Machine-learning estimates, not calculations

wurtzite GaN, complex of Mg substituting for Ga and a P atom occupying a Ga site; surrogate HSE06; binding energy (positive if they attract) (between neutral defects): 3.77 eV
CdTe in F-43m, P on interstitial sites in charge state +1, zinc-blende; estimated HSE06; migration barrier: 0.67 eV
SiGe, ordered as zinc blende (the real alloy is random), nearest-neighbor pair of interstitial fluorine and magnesium on the germanium site; ML-estimated HSE06 (remark: shallow levels aren't counted); position of the +1/-1 level above the VBM: 0.26 eV
θ-Al2O3, C on O's site next to P on O's site; ML-HSE06; binding energy of the pair in charge state +4: 1.92 eV
3C-SiC in F-43m, N_C-Sb_Si pair; estimated HSE06; binding energy for N_C(+1) + Sb_Si(+1) + e⁻ → N_C–Sb_Si(+1): -0.21 eV
2H-AlN, single C atom replacing N in the first coordination shell of the Se-on-N substitution; estimated HSE06; binding energy when E_F lies at the valence band's top: -0.45 eV
polar orthorhombic HfO2, complex of aluminum replacing a hafnium atom and molybdenum at a hafnium site; ML-HSE06 (remark: shallow levels aren't counted); location of ε(-2/-3) above the valence band edge: 5.29 eV
low quartz (SiO2), nearest-neighbour pair of substitutional Ca on the Si site and P occupying one Si site; ML-predicted HSE06 (remark: shallow levels aren't counted); transition level above valence band (0/-1): 2.32 eV
cubic BN, Ni atom at an interstitial site beside Ga substituting for B; ML-predicted HSE06; complex binding energy for total charge -1: 1 eV
GaSb-I, F on Sb's site next to Sc on Ga's site; ML-estimated HSE06; binding energy (positive if they attract) (F_Sb(+1) + Sc_Ga(0) → F_Sb–Sc_Ga(+1)): 0.77 eV
MgO in Fm-3m, complex of P substituting for Mg and a Na atom at an interstitial site; surrogate HSE06; stabilization energy of the pair in P_Mg(-2) + Na_i(+1) + 2 e⁻ → P_Mg–Na_i(-3): 2.03 eV
ZnO in P63mc, Ba migration by the interstitial mechanism, wurtzite, charge +2; ML-predicted HSE06; activation energy for migration: 0.76 eV
β-Ga2O3, Sn_Ga-Sr_Ga complex; surrogate HSE06; complex binding energy with E_F at mid-gap: 0.37 eV
CaF2 in Fm-3m, vanadium migration by the interstitial mechanism, fluorite-type, charge +2; ML-estimated r2SCAN meta-GGA; migration barrier: 2.35 eV
silicon, Pd-on-Si substitution paired with a single Fe interstitial at nearest-neighbour distance; ML-predicted HSE06; stabilization energy of the pair in Pd_Si(-1) + Fe_i(0) → Pd_Si–Fe_i(-1): 0.88 eV
In2O3, mobile interstitial W with charge +1, bixbyite; surrogate r2SCAN; migration barrier: 1.47 eV
HfZrO4 in Pc, interstitial Li with substitutional P on the Zr site as its nearest neighbour, an ordered alloy; ML-estimated HSE06; binding energy at E_F = the host's own trapped hole's level: 0.35 eV
ZnSe, Cr_i(+3), zinc-blende; ML-HSE06; diffusion barrier: 1.14 eV
LiTaO3, In(i)(+3), rhombohedral; surrogate r2SCAN; migration barrier: 2.47 eV
wurtzite BeO, substitutional P on the Be sublattice diffusing with a Be vacancy [+1]; ML-r2SCAN; long-range migration barrier: 3.02 eV
orthorhombic Si2N2O, nearest-neighbor pair of an O atom occupying a N site and K substituting for Si; estimated HSE06; binding energy (positive if they attract) (K_Si(-2) + O_N(+1) → K_Si–O_N(-1)): 3.62 eV
diamond-cubic Ge, nearest-neighbour configuration of one C atom in place of a host Ge atom and an interstitial N atom; ML-HSE06 (remark: shallow levels aren't counted); location of ε(0/-1) above the valence band edge: 0.57 eV
NiSi2 in Fm-3m, Ag_Ni bound to a nearest-neighbour Ni vacancy, fluorite-type; estimated r2SCAN; long-range migration barrier: 3.57 eV
cuprite Cu2O, complex of Ga on the Cu site and a Fe atom at an interstitial site; estimated HSE06; association energy for Ga_Cu(0) + Fe_i(0) → Ga_Cu–Fe_i(0): 0.12 eV